Subject: RhBr₂ ML-estimated melting temperature
Hi, the value is 840 K.
Key facts about Ca₂In₃Ga₂Ag₂
• ML-estimated melting point: 687 K
As a reference point, ErTl₉Te₆ has an ML-estimated melting temperature of 942 K.
For Cs₄HgBr₆, the room-temperature ML-estimated melting point is 900 K.
If I recall correctly, SrIrF₆ has an ML-estimated fusion temperature of 886 kelvin.